Every entry in this file is a machine-learned estimate of what the listed functional would return, not a calculated or measured result. Some random noise has been added.

We report the ML-predicted r2SCAN+rVV10 relaxed separation energy per unit area for Cd (0001) deposited over 1.1e15 atoms/cm² of C on B-terminated Mo2B (001) (remark: this method has passed no lab check, and failed one on pairs that react) as 0.7 J/m2.
Estimated best-site segregation energy (interface minus semiconductor interior) for a single Ag interstitial at the interface of ScB12 on Ge (110) (remark: an idealized interface) (ML-predicted DFT (r2SCAN)): about -1.9 eV.
What does ML-predicted hybrid DFT (HSE06) give for the binding energy of the added interstitial of the defect in diamond-cubic Ge (Fd-3m) made by adding one Ru atom in an interstitial position to a dopant-vacancy complex of composition Be3V (remark: all defects neutral)? 1.81 eV.
For the Ga-on-Ge substitution located at the Ge (110)/ZrC boundary (remark: an idealized interface), the interface segregation energy expected from ML-predicted DFT (r2SCAN) is -0.93 eV.
Method: ML-predicted hybrid DFT (HSE06); property: binding energy E_b (positive if bound) for neutral defects; structure: Pd on Si's site next to interstitial S in diamond cubic Si (Fd-3m); value: 2.0 eV.
